Estimates, from a fitted model

Columns: ML-estimated melting temperature [K]; ML-estimated thermal conductivity [W/(cm K)]; ML-estimated polycrystalline shear modulus [gigapascals]
DyCuMn4 = 1384, 0.0298, 54
tin tetrachloride = 290, 0.0125, 4.60
PdH4V3N2F3 = 1070, 0.0339, 42.7
Nd2O7S2 (#227) = 1396, 0.0269, 39.7
ReTe2Br12 = 486, 0.0060, 6.0
V3Co = 1796, 0.329, 99
Rb3PrH6 = 888, 0.0164, 11.7
K3EuBr6 = 905, 0.0099, 6.8
SiNi2Ru = 1604, 0.153, 75
SrSc2CrO7 = 1688, 0.0249, 44.3
CeMn2 (#227) = 1245, 0.062, 31.5
LuTe2 = 1612, 0.189, 28.8
Cs3PrI6 = 950, 0.00410, 4.98
bromine monochloride = 219, 0.0124, 4.62
Cd2TiSiO6 = 1549, 0.0245, 67
KCd3I7 = 658, 0.00378, 6.5
VPt4 = 1785, 0.243, 103
scandium difluoride = 1421, 0.079, 40.6
Ho2Ga2Sn = 1560, 0.143, 46.0
Rb3EuCl6 = 979, 0.0108, 7.3
Rb3EuBr6 = 924, 0.0087, 6.1
Mn2Cu = 1319, 0.339, 59
EuZn2Ga2 = 1080, 0.282, 34.6
ZrCo2Mg = 1479, 0.336, 67
Rb8SnO6 = 1022, 0.0094, 13.2
LuAu3 = 1664, 0.477, 36.9
Rb3P = 873, 0.0076, 5.3
BaBi2GeS6 = 1151, 0.0055, 19.0
LaPdBr3Se2Cl6 = 537, 0.0069, 6.4
Na3ScCl6 = 842, 0.0152, 10.7
InSe0.1Te0.9 = 920, 0.0071, 16.5
antimony pentafluoride = 374, 0.0257, 14.5